CuLi₃S₈ in P3m1, trigonal
functional: ML-DFT-r2SCAN
resistivity at 300 K: 56 μΩ cm

Be₈BCu₃ in Pm3̄m, cubic
functional: ML-DFT-r2SCAN
resistivity at 300 K: 9.5 μΩ cm

Ta3NbFe8 in R3
functional: ML-DFT-r2SCAN
resistivity at 300 K: 59 μΩ cm

TaTi₂N in P4/mmm, tetragonal
functional: ML-DFT-r2SCAN
resistivity at 300 K: 21.9 μΩ cm

AgSb2 in Pa-3
functional: ML-PBEsol + SOC
resistivity at 300 K: 25.5 μΩ cm

Mg₅La in P6/mmm, hexagonal
functional: ML-DFT-r2SCAN
resistivity at 300 K: 30.8 μΩ cm

Co₂₁Ge₂B₆ in P3m1, trigonal
functional: ML-DFT-r2SCAN
resistivity at 300 K: 69 μΩ cm

Pd₇Fe in I4/mmm, tetragonal
functional: ML-DFT-PBEsol
resistivity at 300 K: 6.5 μΩ cm

ZnGaSiAu₂ in I4/mmm, tetragonal
functional: ML-DFT-r2SCAN
resistivity at 300 K: 18.1 μΩ cm

SiIr₂ in Fd3̄m, cubic
functional: ML-DFT-PBEsol
resistivity at 300 K: 31.2 μΩ cm

Ga₃PtY₃Ge₂ in P3, trigonal
functional: ML-DFT-r2SCAN
resistivity at 300 K: 72 μΩ cm

Pd6AuAl2 in Fmmm
functional: ML-DFT-r2SCAN
resistivity at 300 K: 4.8 μΩ cm

InBa in Cmcm, orthorhombic
functional: ML-DFT-r2SCAN
resistivity at 300 K: 68 μΩ cm

Lu6Cu27PtO in P-62m
functional: ML-DFT-r2SCAN
resistivity at 300 K: 21.7 μΩ cm

Pd₇Ni₂Te in P3̄, trigonal
functional: ML-DFT-r2SCAN
resistivity at 300 K: 26.1 μΩ cm

V₁₈LuLa₅S₆ in P3̄m1, trigonal
functional: ML-DFT-r2SCAN
resistivity at 300 K: 134 μΩ cm

Ni₂TiLuGe₃ in Fm3̄m, cubic
functional: ML-DFT-PBEsol
resistivity at 300 K: 69 μΩ cm

ZrTiAs in F4̄3m, cubic
functional: ML-DFT-r2SCAN
resistivity at 300 K: 49 μΩ cm

Zn₆Au₆Ca in P6/mmm, hexagonal
functional: ML-DFT-r2SCAN
resistivity at 300 K: 17.7 μΩ cm

Pt₄IrCo₆MnMg₃ in P4/mmm, tetragonal
functional: ML-DFT-r2SCAN
resistivity at 300 K: 14.6 μΩ cm

ordered Sr₁.₅Ca₁.₅IrC₄ in P1, triclinic
functional: ML-DFT-r2SCAN
resistivity at 300 K: 113 μΩ cm

CsPt3In4Ga in P6/mmm
functional: ML-DFT-r2SCAN
resistivity at 300 K: 20.9 μΩ cm

Ag₅Mn₃Th₂La₁₀ in F4̄3m, cubic
functional: ML-DFT-r2SCAN
resistivity at 300 K: 222 μΩ cm

Mn₂Si₃Ni₆Au in Pmn2₁, orthorhombic
functional: ML-DFT-r2SCAN
resistivity at 300 K: 31.6 μΩ cm

AlZr₃Hf₂Si₂Se in R3̄m, rhombohedral
functional: ML-DFT-r2SCAN
resistivity at 300 K: 36.7 μΩ cm

PdCu₂Te₃ in P6₃/mmc, hexagonal
functional: ML-DFT-r2SCAN
resistivity at 300 K: 58 μΩ cm

Sr5Rh2 in C2/c
functional: ML-DFT-r2SCAN
resistivity at 300 K: 50 μΩ cm

YNiGa2 in Cmcm
functional: ML-DFT-r2SCAN
resistivity at 300 K: 21.5 μΩ cm

Al4NiN5 in I4/m
functional: ML-DFT-r2SCAN
resistivity at 300 K: 43.6 μΩ cm

Zr₂Ag₂Sr in I4/mmm, tetragonal
functional: ML-DFT-r2SCAN
resistivity at 300 K: 42.6 μΩ cm

ScCoGa in C2/m
functional: ML-DFT-r2SCAN
resistivity at 300 K: 58 μΩ cm

ordered Ta₀.₁₂₅Nb₀.₈₇₅Te₃ in P2₁/m, monoclinic
functional: ML-DFT-PBEsol
resistivity at 300 K: 175 μΩ cm